## Ni3Zr on amorphous Al2O3 with 2 O/nm² between them
ML-r²SCAN results
remark: a learned potential made the glass
unrelaxed work of separation: 2.78 J/m²

## Th3Cd2C in Cmmm, (201) surface
ML-r²SCAN results
surface energy: 1.06 J/m²

## Sn (tin) in I41/amd, isolated Mo impurity
ML-r²SCAN results
heat of solution from its element: 2.18 eV

## InZn3AgS5 in P1, F substituting for S (FS), in the growth that favours it most
ML-r2SCAN with HSE06 band edges results
remark: further charges may be stable
formation energy with Fermi level in mid gap: 1.13 eV

## amorphous Ti90Mg10 oxide
ML-r2SCAN with HSE06's shift results
remark: a learned potential made the glass; this method failed a lab check
estimated Tauc gap: 4.04 eV

## F-43m ScNiSb(110) on Fm-3m CaO(100)
ML-r2SCAN+rVV10 results
remark: this method failed a lab check
work of separation: 0.88 J/m²

## Sn3Rh4As in R3
ML-r²SCAN results
estimated band gap: 0.00 eV

## pyrochlore Ca2Nb2O7(110) contacted by tetragonal YSi2(001)
ML-r2SCAN+rVV10 with HSE06 band edges results
remark: this method failed a lab check
electron barrier: 0.47 eV